Estimates for ideal, clean interfaces

crystal  theory  remark  work of separation [J/m²]
Pd(001) on NiSi2(111) (fluorite type)  estimated r²SCAN+rVV10  this method has passed no lab check, and failed one on pairs that react  4.2
GeTe(11-20) (R3m) with a LiI(110) (Fm-3m) overlayer  estimated r²SCAN+rVV10  -  0.49
6H SiC(0001)A with a Ta2AlC(0001) (P6_3/mmc) overlayer  estimated r²SCAN+rVV10  this method failed a lab check: work of separation  5.24
NiB(010) (Cmcm) with an Y2C3(100) (I-43d) overlayer  estimated r²SCAN+rVV10  -  1.98